Machine-learning estimates

With ML-r²SCAN, we obtain for Li9La3Ta6In2N18 [Ia-3] a r2SCAN-calculated ε_inf of 6.23.
Calculations on Sc2CrMo2O12 [Fmm2] with ML-r²SCAN+rVV10 yield a modulus of rigidity (G) of 25.2 GPa.